Rough figures, taken from calculations and perturbed at random

{"compound": "TiN", "space_group": "Fm-3m", "system": "C migration by the interstitial mechanism, rock-salt", "method": "approximate r2SCAN", "hopping barrier for long-range diffusion (in all three dimensions) [eV]": 1.56}
{"compound": "SiC", "system": "N_C with a neighbouring V_C [-1], 4H", "method": "approximate HSE06", "activation energy for migration (within the (0 0 1) plane) [eV]": 4.22}
{"compound": "MgO", "space_group": "Fm-3m", "system": "Be(Mg) diffusing via V(Mg) in the -2 charge state, rock-salt", "method": "approximate HSE06", "migration energy (in all three dimensions) [eV]": 1.86}
{"compound": "ZnS", "system": "In on Zn moving with a neighbouring V_Zn, q = -1, zinc-blende", "method": "approximate r2SCAN", "hopping barrier for long-range diffusion (in all three dimensions) [eV]": 1.7}
{"compound": "Cu2O", "system": "+1 state of the Ni interstitial, cuprite, unpaired electrons: 1", "method": "approximate r2SCAN", "long-range migration barrier (in all three dimensions) [eV]": 0.1}
{"compound": "C", "system": "0 state of W in interstitial configuration, diamond-cubic", "method": "approximate r2SCAN", "long-range migration barrier (in all three dimensions) [eV]": 3.92}
{"compound": "garnet Y3Al5O12", "system": "N(O) diffusing via V(O) in the -1 charge state", "method": "approximate HSE06", "remark": "At the highest saddle the closed shell isn't the lowest electronic state", "energy barrier for diffusion (excluding formation) (along [1 -1 -1]) [eV]": 3.76}
{"compound": "rhombohedral LiTaO3", "system": "0 state of vacancy-mediated C_O (V_O partner)", "method": "approximate r2SCAN", "remark": "The lowest form's or the saddle's largest moves, in the smaller cell and then in HSE06, add up to over 0.8 Å, so HSE06's value is less sure", "rate-limiting migration barrier (within the (0 0 1) plane) [eV]": 2.42}
{"compound": "hcp Ti", "system": "vacancy-mediated Cr_Ti (V_Ti partner)", "method": "approximate r2SCAN", "migration energy (within the (0 0 1) plane) [eV]": 1.23}
{"compound": "Si", "space_group": "Fd-3m", "system": "substitutional N on the Si sublattice diffusing with a Si vacancy [-1], diamond-cubic, unpaired electrons: 2", "method": "approximate HSE06", "rate-limiting migration barrier (in all three dimensions) [eV]": 3.1}
{"compound": "Pt", "space_group": "Fm-3m", "system": "In migration by the vacancy mechanism, fcc, on Pt's site, paired with a vacancy of Pt", "method": "approximate r2SCAN", "migration barrier (in all three dimensions) [eV]": 1.5}
{"compound": "rock-salt ZrN", "system": "P_N–V_N complex", "method": "approximate r2SCAN", "kinetic barrier to long-range diffusion (in all three dimensions) [eV]": 3.48}
{"compound": "ZnSe", "space_group": "F-43m", "system": "B_int [+3], zinc-blende", "method": "approximate r2SCAN", "kinetic barrier to long-range diffusion (in all three dimensions) [eV]": 1.44}
{"compound": "β-Ga2O3", "system": "C interstitial in the 0 charge state", "method": "approximate r2SCAN", "rate-limiting migration barrier (along [0 1 0]) [eV]": 1.51}
{"compound": "ZrSiO4", "space_group": "I41/amd", "system": "interstitial Pt in charge state 0, zircon-type", "method": "approximate HSE06", "kinetic barrier to long-range diffusion (along [0 0 1]) [eV]": 0.62}
{"compound": "Ag", "space_group": "Fm-3m", "system": "mobile interstitial C, fcc", "method": "approximate r2SCAN", "diffusion barrier (in all three dimensions) [eV]": 0.85}